Estimates, from a fitted model

Columns: ML-estimated volume per atom V₀ [Å³]; ML-estimated thermal conductivity k [W m⁻¹ K⁻¹]; ML-estimated Debye temperature [K]; ML-estimated formation energy [eV/atom]; ML-estimated incompressibility [GPa]
CuH12MoN4O4, 9.21 1.55 336 -0.68 21.6
Ca3EuO6Rh, 12.87 2.45 415 -2.8 128
Ca3Ge2H6O10, 10.68 3.16 458 -2.1 67
Y2HfGeO7, 12.37 2.15 509 -3.4 171
KMgH10Mo2C4O22 (#4), 11.35 1.64 337 -1.5 22.4
AsB10Y2, 10.35 27.6 702 -0.51 166
FKNiO4Se, 14.23 2.16 347 -1.5 44.2
Ba3Si2B5.75Dy0.25O16, 11.80 2.39 469 -3.1 86
F6In2Li, 13.19 3.25 313 -2.7 54
BaSiAg2Se4 (I222), 25.9 0.477 176 -0.9 41.0
ZrS0.52Se1.48, 24.4 5.3 229 -1.6 36.6
Ga7Co3H10C2Se12, 18.27 2.05 221 -0.38 27.3
FH4Na4O6V, 11.27 1.50 409 -1.9 36.4
BiCs3Ga18, 24.4 9.2 216 -0.18 39.6
Ag4H6I5NO2P6, 21.6 0.66 154 -0.34 15.8
Ce2LiSbS5, 22.9 1.00 265 -1.7 55